Output of a DFT surrogate for real and hypothetical materials (not first-principles results)

CdGa₂Se₄ (P-42m); ML-r2SCAN+rVV10 and r2SCAN; elastic constant (C13) 35 GPa